Wherever a method is named below, the value is a machine-learned estimate of what it would give, not a calculation or measurement. Some random noise has been added.

Modelling the first-neighbour pair formed by one N atom in place of a host Si atom and the O_i defect in SiGe, ordered as zinc blende (the real alloy is random) with ML-predicted HSE06, one finds that the defect-pair binding energy (all species neutral, positive for attraction) is 1.4 eV.
For a system consisting of a pair of adjacent defects in silicon comprising a substitutional Pd atom and Cr occupying one Si site, the ML-predicted HSE06 binding energy (separated minus paired, all defects neutral) is 0.82 eV.
If ML-predicted HSE06 is used for an interstitial Sc atom trapped by a vacant site bordered by one C in substitutional positions in Si (remark: all defects neutral), the resulting stepwise interstitial binding energy is about 5.0 eV.
For a vacancy with one Be and two Al on neighbouring lattice sites in Ge (Fd-3m), the full dissociation energy (cost of separating the cluster into a vacancy and individual dopants, all neutral) at the ML-predicted HSE06 level of theory is 1.6 eV.
The interstitial trapping energy that ML-predicted HSE06 assigns to a vacant site bordered by one N in substitutional positions in Ge with the Zn_i defect attached (remark: all defects neutral) is 4.4 eV.
Applied to germanium containing an interstitial F atom attached to a vacancy with four Se on neighbouring lattice sites (remark: all defects neutral), ML-predicted HSE06 gives the incremental interstitial binding energy as 1.43 eV.
Applied to a complex of substitutional Sc on the Si site and the Cu-on-Si substitution at nearest-neighbour separation in Si (Fd-3m) (remark: all defects neutral), ML-predicted HSE06 gives the defect-pair binding energy as about 1.5 eV.
